{"formula": "Li6Se2O", "sg": "I4/mmm", "xc": "ML-r2SCAN", "electron band mass [m_0]": 0.43}